In3Hg9Te12Mo2Se2 [P-3m1] by ML-DFT-r2SCAN => reflectivity at 550 nm 38.0 %
Bi3NbO8 [Pc] by ML-r2SCAN+rVV10 => predicted band-gap deformation potential dE_g/d ln V -0.51 eV
Rb3VPo4 [I-43m] by ML-r2SCAN+SOC => conduction band spin-splitting energy 0.1 meV
Ti2Ni3In [R-3m] by ML-DFT-r2SCAN => magnitude of the spin polarisation P at the Fermi energy 15.1 %
C10H16BrN2S4Ca [P-1] by ML-r2SCAN+rVV10 shifted to the HSE06 gap => optical anisotropy Δn in the long-wavelength limit 0.155
Zr5Si6 [P4/mbm] by ML-DFT-r2SCAN => Ranganathan–Ostoja-Starzewski anisotropy index 0.32
Zr4SbAs3O16 [P-6m2] by ML-r2SCAN+U shifted to the HSE06 gap => α at 589 nm (direct transitions only) 0.0 per μm
Mg2Ba4Al3 [C2/m] by ML-DFT-r2SCAN => E-modulus 32.0 GPa
film of cubic BaO(100) on orthorhombic HfGe2(010) by ML-r2SCAN+rVV10 => closest atomic contact across the interface 2.01 Å
Rh4Zn3As [P4/mmm] by ML-DFT-r2SCAN => interband imaginary permittivity ε″ at 3 eV 13.9
RbEuO2 [R-3m], 300 K by ML-DFT-r2SCAN => coherence contribution to lattice thermal conductivity in percent 1.8
Ac4NiOSe6 [P6_3mc], 300 K by ML-DFT-r2SCAN => κ-weighted median phonon relaxation time 6.3 ps